Learned estimates of DFT results for materials that may not exist (not calculations).

I-42d CdGeAs2(101) on Pnma SrTa2O6(100); ML-r2SCAN+rVV10 with HSE06 band edges; hole barrier from CdGeAs$_2$ into SrTa$_2$O$_6$: 3.96 eV
amorphous aluminum silicon oxynitride (Si/(Al+Si) = 0.45, N/(N+O) = 0.07); ML-r²SCAN (remark: a learned potential made the glass); energy of formation: -2.86 eV atom⁻¹
tetragonal nickel gallium fluoride NiGaF$_5$ in I-42d; ML-r2SCAN+U; effective hole mass: 15.9 m_e
amorphous Ge$_{0.32}$As$_{0.68}$; an ML model of a learned potential; mass density ρ$_m$: 4.74 g/cm³
Sc3Zr3NiSe2 in P-62m; ML-r²SCAN; plasma frequency: 2.64 eV
orthorhombic SrCuAs$_2$O$_7$ in Pnma, Cu–As antisite pair, charge: 0; ML-r²SCAN; E$_f$ (close antisite pair): 3.10 eV
bilayer InSe; ML-r2SCAN+rVV10 (remark: this method failed a lab check); separation work: 0.240 J/m^2
rhombohedral V$_3$Ni$_3$Te$_4$P$_6$S$_8$ in R3m; ML-r²SCAN; shear modulus of elasticity: 19.9 GPa